ML estimates for possibly hypothetical materials (not simulated directly):

We ran ML-r2SCAN on monoclinic Ba8Au2Ge (No. 8) and found that its bulk modulus is 13 GPa.
When KMnH2BP2O9 (P21/c) is calculated with ML-r2SCAN+U, the bulk modulus is 54 GPa.
When orthorhombic LuNbN2 (No. 62) is calculated with ML-r2SCAN, the bulk modulus is 235 GPa.
When tetragonal Ca24Ti2UMoO32 (No. 123) is calculated with ML-r2SCAN, the bulk modulus is 122 GPa.
When Mg2PdO4 (Pbam) is calculated with ML-r2SCAN, the bulk modulus is 158 GPa.
When monoclinic Mg2BN (No. 12) is calculated with ML-r2SCAN, the bulk modulus is 87 GPa.
We ran ML-r2SCAN+rVV10 on tetragonal MoSnAl2 (No. 122) and found that its bulk modulus is 124 GPa.
When RbLi2Mn3(P2O7)2Cl (C2/c) is calculated with ML-r2SCAN+U, the bulk modulus is 66 GPa.
We ran ML-r2SCAN on tetragonal LuTi4Zn6AgPd5 (No. 123) and found that its bulk modulus is 132 GPa.
We ran ML-r2SCAN+rVV10 on monoclinic Sr2CaLaS4 (No. 10) and found that its bulk modulus is 63 GPa.
When Cr3S2Se2 (C2/m) is calculated with ML-r2SCAN, the bulk modulus is 73 GPa.
We ran ML-r2SCAN on tetragonal YTcSi3 (No. 107) and found that its bulk modulus is 129 GPa.
We ran ML-r2SCAN on tetragonal LiBaAgGeS4 (No. 82) and found that its bulk modulus is 45 GPa.
We ran ML-r2SCAN+U on monoclinic Cu3Sc2IrO6 (No. 12) and found that its bulk modulus is 156 GPa.
We ran ML-r2SCAN+rVV10 on triclinic Al32Ge17CSe2S16 (No. 2) and found that its bulk modulus is 60 GPa.
We ran ML-r2SCAN on tetragonal Ca2PdIrAl4 (No. 123) and found that its bulk modulus is 72 GPa.
We ran ML-r2SCAN+U on triclinic Ba7CaCr8F40 (No. 1) and found that its bulk modulus is 46 GPa.
We ran ML-r2SCAN on rhombohedral BiSb3Se6 (No. 160) and found that its bulk modulus is 26 GPa.
We ran ML-r2SCAN on rhombohedral K4Fe3Zn4Ge3As13 (No. 146) and found that its bulk modulus is 46 GPa.
We ran ML-r2SCAN on La4PtCu3 (Pmm2) and found that its bulk modulus is 58 GPa.
When Ca3La3MgGeN2 (Amm2) is calculated with ML-r2SCAN+rVV10, the bulk modulus is 54 GPa.
When trigonal Ca2Zn3GeSn4 (No. 164) is calculated with ML-r2SCAN, the bulk modulus is 51 GPa.
When monoclinic LaMn3AlN4 (No. 14) is calculated with ML-r2SCAN, the bulk modulus is 130 GPa.
We ran ML-r2SCAN+D4 on GaB15S16 (Cm) and found that its bulk modulus is 49 GPa.
We ran ML-r2SCAN on tetragonal ordered Hf0.5Ti1.5Ru (No. 123) and found that its bulk modulus is 167 GPa.
We ran ML-r2SCAN on monoclinic Ca3PtZrSe3S3 (No. 9) and found that its bulk modulus is 54 GPa.
When tetragonal Ba2In4Ga3Bi (No. 115) is calculated with ML-r2SCAN, the bulk modulus is 43 GPa.
We ran ML-r2SCAN on PtInAu (P4/mbm) and found that its bulk modulus is 145 GPa.
When tetragonal ZrTiNb10BiAs12 (No. 129) is calculated with ML-r2SCAN, the bulk modulus is 126 GPa.
We ran ML-r2SCAN on cubic Mg13In4Sc12 (No. 217) and found that its bulk modulus is 53 GPa.
We ran ML-r2SCAN+rVV10 on triclinic MgSn3Se5 (No. 1) and found that its bulk modulus is 30 GPa.
We ran ML-r2SCAN+rVV10 on trigonal Al13AsP10Se3 (No. 143) and found that its bulk modulus is 78 GPa.